# Predictions of a model fitted to DFT for possibly hypothetical materials

ML-r2SCAN+rVV10 run on non-crystalline Zn-Sn-Zr-O (cation ratio Zn:Sn:Zr = 45:31:24) (remark: a learned potential made the glass) finished: mean bond length = 2.06 Å
ML-r2SCAN+rVV10 run on amorphous Al66Mo34 oxide (remark: a learned potential made the glass) finished: mean bond length = 1.84 Å
ML-r2SCAN+rVV10 run on non-crystalline Si0.783N0.217:H (31 at.% H, density 2.388 g/cm³) (remark: a learned potential made the glass) finished: mean bond length = 2.10 Å
ML-r2SCAN+rVV10 run on amorphous Zr46Y27Al27 oxide (remark: a learned potential made the glass) finished: mean bond length = 2.12 Å
ML-r2SCAN+rVV10 run on non-crystalline B0.256C0.683N0.061:H (18 at.% H, density 3.102 g/cm³) (remark: a learned potential made the glass) finished: mean bond length = 1.55 Å
ML-r2SCAN+rVV10 run on non-crystalline Al-B-Zr-O (cation ratio Al:B:Zr = 70:24:6) (remark: a learned potential made the glass) finished: mean bond length = 1.77 Å
ML-r²SCAN run on amorphous cobalt-boron (63 at.% Co and 37 at.% B) (remark: a learned potential made the glass) finished: mean bond length = 2.31 Å
ML-r²SCAN run on amorphous iron-zirconium-tungsten-niobium (41 at.% Fe, 25 at.% Zr, 24 at.% W and 10 at.% Nb) (remark: a learned potential made the glass) finished: mean bond length = 2.86 Å